ML estimates for materials that may not exist

Ag(111)–B-terminated ReB₂(0001) interface | ML-r²SCAN+rVV10 (remark: this method failed a lab check) | ideal work of separation 1.65 J m-2